Output of a DFT surrogate for materials that may not exist:

When V and P on each other's sites in MgVP2O7 (C2) (charge: 0) is calculated with ML-r²SCAN+U, the formation energy of a close antisite pair is 3.1 eV.
We ran ML-r2SCAN meta-GGA on the In–B exchange defect in Zn8In8Al7BO32 (Fmm2, no. 42) (charge: 0) and found that its formation energy of a close antisite pair is 1.8 eV.
When the Rh–Al exchange defect in Mg2Rh3Al (Cmmm, no. 65) (charge: 0) is calculated with ML-r2SCAN meta-GGA, the formation energy of a close antisite pair is 2.1 eV.
We ran ML-r2SCAN meta-GGA on Sb and Sn on each other's sites in Sn5Sb4 (Cmmm) (charge: 0) and found that its formation energy of a close antisite pair is 0.1 eV.
We ran ML-r2SCAN meta-GGA on the Lu–Sb exchange defect in LuSbO4 (C2/c, no. 15) (charge: 0) and found that its formation energy of a close antisite pair is 2.5 eV.
We ran ML-r2SCAN meta-GGA on the Al–Pd exchange defect in SrPdAl2 (Cmcm, no. 63) (charge: 0) and found that its formation energy of a close antisite pair is 1.2 eV.
When the Ba–Si exchange defect in Ba3SiO (Pnma, no. 62) (charge: 0) is calculated with ML-r2SCAN meta-GGA, the formation energy of a close antisite pair is 5.4 eV.
When the Mo–Cd exchange defect in Mo3CdSe6 (P6_322, no. 182) (charge: 0) is calculated with ML-r2SCAN meta-GGA, the formation energy of a close antisite pair is 3.2 eV.
We ran ML-r2SCAN meta-GGA on the Ba–S exchange defect in Ba2S3 (C2/c, no. 15) (charge: 0) and found that its formation energy of a close antisite pair is 5.1 eV.
We ran ML-r2SCAN meta-GGA on P and Ti on each other's sites in TiP (P63/mmc) (charge: 0) and found that its formation energy of a close antisite pair is 7.1 eV.
We ran ML-r2SCAN meta-GGA on the Sb–O exchange defect in Li4RhSbO6 (C2, no. 5) (charge: 0) and found that its formation energy of a close antisite pair is 8.7 eV.
When Se and Pd on each other's sites in Pd3Se2 (Aem2) (charge: 0) is calculated with ML-r2SCAN meta-GGA, the formation energy of a close antisite pair is 2.6 eV.
We ran ML-r2SCAN meta-GGA on Zn and Pd on each other's sites in La5PdZn4 (P4/mmm) (charge: 0) and found that its formation energy of a close antisite pair is 0.0 eV.
When Tl and Re on each other's sites in Tl2ReBr6 (P42/mnm) (charge: 0) is calculated with ML-r²SCAN+rVV10, the formation energy of a close antisite pair is 2.8 eV.
We ran ML-r²SCAN+U on the Mg–Mo exchange defect in Mg5Mo2O8 (I4/mmm, no. 139) (charge: 0) and found that its formation energy of a close antisite pair is 0.5 eV.
We ran ML-r2SCAN meta-GGA on the Ag–Sn exchange defect in La2Au3Ag4Sn (P-4m2, no. 115) (charge: 0) and found that its formation energy of a close antisite pair is -0.1 eV.